Rough figures, taken from calculations and perturbed at random.

This section concerns Zn on Y's site in cubic Y2O3 (Ia-3), whose ε(0/1-) − E$_{v}$ in approximate DFT (r2SCAN) is about -0.14 eV.
Approximate DFT (r2SCAN) predicts the segregation energy from bulk Si$_{0.75}$Ge$_{0.25}$ for the Si-on-Si$_{0.75}$Ge$_{0.25}$(001) heterojunction with B incorporated on an interfacial Ge or Si lattice site (impurity sheet density 0.83×10¹⁴ cm⁻²) (remark: the alloy is an ordered stand-in) to be about 0.03 eV.
For a defect pair of a Ta-on-Mo substitution and a P-on-S substitution in molybdenite (MoS$_{2}$) (P6$_{3}$/mmc, hexagonal), we find the approximate hybrid DFT (HSE06) pair binding energy (neutral defects, positive = bound) to be about 0.05 eV.
Next is a defect pair of an Y-on-Al substitution and a C-on-Al substitution in α-Al$_{2}$O$_{3}$ (R$\bar{3}$c, rhombohedral), where approximate hybrid DFT (HSE06) puts the pair binding energy (neutral defects, positive = bound) at 0.56 eV.
Method: approximate r2SCAN+rVV10; property: work of separation without relaxation; structure: 1L antimonene supported on Au(111); value: about 1.27 J/m2.
[approximate hybrid DFT (HSE06)] The ε(3+/1+) − E$_{v}$ for P on Si's site next to interstitial Si in diamond cubic Si (Fd-3m) (remark: the host may rearrange around P_Si–Si_i(+3); P_Si–Si_i(+1) has rearranged away from the named sites; at or just beyond a band edge in HSE06) is -0.3 eV.
The approximate PBE0 value of the metastable ε(2+/1+) − E$_{v}$ for a defect pair of an Y-on-La substitution and a N-on-O substitution in A-type La$_{2}$O$_{3}$ (remark: the host may rearrange around N_O–Y_La(+2)) is 2.45 eV.
